The numbers that follow are not calculations or measurements: all are machine-learned estimates of what the specified method would give. Some random noise has been added.

The ML-estimated HSE06 functional places the binding energy (energy released when two neutral defects form a neutral pair) for the 1NN complex of Bi at a site normally held by Se with the H_Se substitutional defect in monolayer WSe2 at 0.97 eV.
Modelling the nearest-neighbour configuration of a single B interstitial and an extra Mn atom between lattice sites in zinc-blende GaP (remark: all defects neutral) with ML-estimated HSE06, one finds that the defect-pair binding energy is about 2.46 eV.
Result for a pair of adjacent defects in rutile TiO2 comprising an empty Ti lattice site and the Ru interstitial, ML-estimated HSE06 level, defect binding energy (pair and separate parts all uncharged, positive means bound): 7.4 eV.
Question: For interstitial Ag in the first coordination shell of P at a site normally held by As in zinc-blende AlAs, what is the binding energy (drop in energy from two distant neutral defects to one neutral pair) in ML-estimated HSE06? Answer: 0.50 eV.
The ML-estimated HSE06 pairwise binding energy for the nearest-neighbour configuration of a vacancy on the O sublattice and Mn at a site normally held by Si in ZrSiO4 (remark: all defects neutral) is 3.5 eV.
The ML-estimated HSE06 data give the binding energy for vanadium at a site normally held by Ca with a single Cu atom replacing Ca as its nearest neighbour in CaF2 (remark: all defects neutral) as about 6.0 eV.
As for a pair of adjacent defects in monolayer MoS2 comprising one C atom in place of a host Mo atom and one Pt atom in place of a host Mo atom, the pairing energy (isolated neutral defects minus neutral pair, positive if bound) with ML-estimated HSE06 comes out at 0.69 eV.
Based on ML-estimated HSE06, the defect-pair binding energy (all species neutral, positive for attraction) for one Br atom in place of a host C atom in the first coordination shell of interstitial Al in C (Fd-3m) is estimated at about 0.8 eV.
The ML-estimated HSE06 prediction for the neutral-pair binding energy (positive when the pair is more stable than its separate neutral parts) of Ge occupying one Mo site immediately neighbouring the Mo_i defect in bulk 2H-MoS2 is about 2.25 eV.
In ML-estimated HSE06, the defect-pair binding energy associated with one Na atom in an interstitial position as a nearest neighbour of an empty P lattice site in zinc-blende GaP (remark: all defects neutral) is 2.0 eV.
With exchange and correlation described by ML-estimated HSE06, the neutral-pair binding energy (positive when the pair is more stable than its separate neutral parts) for the 1NN complex of F at a site normally held by O with the Si_O substitutional defect in monoclinic ZrO2 is 1.78 eV.
For reference, the ML-estimated HSE06 neutral binding energy (referenced to the two isolated neutral defects, positive if pairing is favoured) for interstitial Zn paired with Se occupying one O site at nearest-neighbour distance in CeO2 is 0.2 eV.
Note that the ML-estimated HSE06 association energy (energy released on pairing, with all species neutral) for an interstitial Co atom and the Fe interstitial in adjacent positions in the bulk 2H-MoS2 lattice is 1.4 eV.
The table lists the ML-estimated HSE06 neutral-pair binding energy (positive when the pair is more stable than its separate neutral parts) for the 1NN complex of one Pt atom in place of a host Zr atom with an extra Ti atom between lattice sites in HfZrO4 as 7.0 eV.
The table lists the ML-estimated HSE06 pair binding strength (energy by which the neutral pair lies below its separate neutral constituents) for Fe at an interstitial site as a nearest neighbour of substitutional Ta on the Al site in α-Al2O3 as 0.41 eV.
Density functional theory with ML-estimated HSE06 puts the defect binding energy (pair and separate parts all uncharged, positive means bound) for the Li-on-Hf substitution and the Br-on-O substitution side by side in HfO2 (Pca21) at 7.0 eV.
In ML-estimated HSE06, the pair binding energy associated with La at a site normally held by Ga with an interstitial Sc atom as its nearest neighbour in crystalline InGaZnO4, with Ga and Zn ordered in rows (remark: all defects neutral) is 0.0 eV.
For the nearest-neighbour configuration of Al at an interstitial site and a vacancy left by a missing S atom in ZnS, the pairing energy (isolated neutral defects minus neutral pair, positive if bound) at the ML-estimated HSE06 level of theory is 3.20 eV.
